Rough figures, taken from calculations and perturbed at random

- alpha-SnO (P4/nmm), F on O's site next to N on O's site: approximate hybrid DFT (HSE06) association energy for (F_O–N_O)⁰ formed from F_O⁺ + N_O⁻ (positive = bound) -0.02 eV
- hafnon (HfO4Si), (B_Si–Ti_Hf) defect complex: approximate hybrid DFT (HSE06) association energy for (B_Si–Ti_Hf)⁰ formed from B_Si⁰ + Ti_Hf⁰ (positive = bound) -0.15 eV
- beta-Ga2O3 (C2/m), N on O's site next to a vacancy of O: approximate hybrid DFT (HSE06) association energy for (N_O–V_O)⁻ formed from N_O⁻ + V_O⁰ (positive = bound) 0.2 eV
- diamond cubic Si (Fd-3m), (Ge_Si–C_i) defect complex: approximate hybrid DFT (HSE06) association energy for neutral defects (positive = bound) 0.25 eV
- hexagonal La2O3, interstitial iron diffusion, q=+3, unpaired electrons: 5: approximate hybrid DFT (HSE06) (remark: The lowest form's or the saddle's largest moves, in the smaller cell and then in HSE06, add up to over 0.8 Å, so HSE06's value is less sure) barrier to migration along the (0 0 1) plane 0.98 eV
- rutile O2Ti, interstitial silicon diffusion, q=+4: approximate DFT (r2SCAN) migration barrier along [0 0 1] 0.68 eV
- ordered crystalline GaInO4Zn, interstitial calcium diffusion, q=+2: approximate hybrid DFT (HSE06) migration barrier along [0 1 0] 1.52 eV
- tetragonal GeO2, (Ga_Ge–Ga_Ge) defect complex: approximate hybrid DFT (HSE06) association energy for Fermi level in the middle of the gap (positive = bound) -0.56 eV
- monoclinic HfO2 (P21/c), F on O's site next to Y on Hf's site: approximate hybrid DFT (HSE06) (remark: at or just beyond a band edge in HSE06) E(-/2-) - E_VBM 5.77 eV
- monoclinic ordered Hf0.5Zr0.5O2 (Pc), (La_Hf–Sc_Hf) defect complex, an ordered alloy: approximate hybrid DFT (HSE06) (remark: the host may rearrange around La_Hf–Sc_Hf(0)) association energy for neutral defects (positive = bound) 1.4 eV
- zinc-blende GaP, interstitial silicon diffusion, q=0: approximate DFT (r2SCAN) 3D migration barrier 0.78 eV
- α-Al2O3 (R-3c), (Ti_Al–Zn_Al) defect complex: approximate hybrid DFT (HSE06) association energy for (Ti_Al–Zn_Al)⁰ formed from Ti_Al⁺ + Zn_Al⁻ (positive = bound) 1 eV
- 4H-CSi (P6_3mc), (Cl_C–C_i) defect complex: approximate hybrid DFT (HSE06) (remark: Cl_C–C_i(-1) has rearranged away from the named sites) association energy for (Cl_C–C_i)⁻ formed from Cl_C⁰ + C_i⁻ (positive = bound) 3.67 eV
- MgO (Fm-3m), N on O's site next to a vacancy of O: approximate hybrid DFT (HSE06) association energy for (N_O–V_O)⁰ formed from N_O⁻ + V_O⁺ (positive = bound) 0.12 eV
- zinc-blende AsGa, point defect V_Ga: approximate hybrid DFT (HSE06) (remark: v_Ga can rearrange into a lower defect) E(2-/3-) - E_VBM 0.48 eV
- alpha-quartz O2Si, (F_O–H_i) defect complex: approximate hybrid DFT (HSE06) E_CBM - E(2+/0) 4.97 eV
- zinc-blende BN, vacancy-mediated lanthanum diffusion on the boron sublattice, q=-3: approximate DFT (r2SCAN) 3D migration barrier 4.83 eV
- β-N4Si3, interstitial germanium diffusion, q=0: approximate DFT (r2SCAN) migration barrier along [0 0 1] 0.31 eV
- wurtzite AlN, interstitial lithium diffusion, q=+1: approximate hybrid DFT (HSE06) migration barrier along [0 0 1] 2.15 eV
- wurtzite GaN (P6_3mc), (C_Ga–C_N) defect complex: approximate hybrid DFT (HSE06) association energy for neutral defects (positive = bound) 3.81 eV
- monoclinic O2Zr, (Ti_Zr–F_i) defect complex: approximate hybrid DFT (HSE06) (remark: Ti_Zr–F_i can rearrange into a lower defect; F_i can rearrange into a lower defect) association energy for (Ti_Zr–F_i)⁻ formed from Ti_Zr⁰ + F_i⁻ (positive = bound) -0.08 eV
- ordered zinc-blende Si0.5Ge0.5, interstitial manganese diffusion, q=+1, unpaired electrons: 4: approximate DFT (r2SCAN) 3D migration barrier 0.33 eV
- orthorhombic N2OSi2, interstitial tungsten diffusion, q=+2, unpaired electrons: 2: approximate DFT (r2SCAN) (remark: If the spin changes on the way, to 4 unpaired electrons, the barrier in r2SCAN could be as low as 0.76 eV; If the spin changes on the way, to 4 unpaired electrons, the barrier in HSE06 could be as low as 0.77 eV) migration barrier along [0 0 1] 0.99 eV
- zinc-blende InP, vacancy-mediated germanium diffusion on the indium sublattice, q=-2: approximate hybrid DFT (HSE06) 3D migration barrier 2.66 eV